Estimates for ideal, clean interfaces

Formula & Theory & Remark & Work of separation [J/m²] \\
\hline
YbIn(111) [Pm-3m]/zinc sulfide (110) [F-43m] stack & ML-estimated r2SCAN+rVV10 & this method failed a lab check: work of separation & 1.16 \\
P6222 NbSi2(10-10) on P63/m Nb3S4(10-10) & ML-estimated r2SCAN+rVV10 & - & 2.58 \\
hafnium carbide (100) [Fm-3m]/RbTbSe2(10-11) [R-3m] stack & ML-estimated r2SCAN+rVV10 & this method failed a lab check: work of separation & 0.42 \\
calcium uranate (01-12) [R-3m]/YCuO2(11-20) [P63/mmc] stack & ML-estimated r2SCAN+rVV10 & - & 1.17 \\
holmium(0001) [P63/mmc]/nickel monosilicide (111) [Pnma] stack & ML-estimated r2SCAN+rVV10 & - & 3.81 \\
tetrairon nitride (100) [Pm-3m]/palladium monogermanide (011) [Pnma] stack & ML-estimated r2SCAN+rVV10 & - & 3.21 \\
Ti2InN(0001) [P63/mmc]/lithium sulfide (111) [Fm-3m] stack & ML-estimated r2SCAN+rVV10 & this method failed a lab check: work of separation & 1.08 \\
Cmc21 HfGeTe4(010) on Pm-3m KMgH3(110) & ML-estimated r2SCAN+rVV10 & - & 0.49 \\
YZn(100) [Pm-3m]/titanium disilicide (010) [Fddd] stack & ML-estimated r2SCAN+rVV10 & - & 2.91 \\
InGaSb2(001) [P-4m2] [zincblende (100)]/lithium antimonide (100) [Fm-3m] stack & ML-estimated r2SCAN+rVV10 & - & 1.54 \\
yttrium phosphide (100) [Fm-3m]/yttrium disilicide (10-10) [P6/mmm] stack & ML-estimated r2SCAN+rVV10 & - & 1.04 \\
TiTc(111) [Pm-3m]/hafnium dihydride (101) [I4/mmm] stack & ML-estimated r2SCAN+rVV10 & - & 3.31 \\